1. LiCd2AlS4 (lithium cadmium aluminum sulfide) (#82): ML-r2SCAN heat of formation -1.13 eV/atom
2. P4_32_12 Cu2S(101) grown on P-3m1 SrMg2As2(0001): ML-r2SCAN+rVV10 with HSE06 band edges band offset VBM(Cu2S) − VBM(SrMg2As2) -0.37 eV
3. K(110) deposited on PbWO4(101) (scheelite structure): ML-r2SCAN+rVV10 (remark: this method failed a lab check) interfacial cleavage energy 0.58 J/m2
4. Cmc21 SrBi2Ta2O9(110) on I-42d SiO2(101), fit 2: ML-r2SCAN+rVV10 (remark: this method failed a lab check) work of separation (WoS) 2.40 J/m2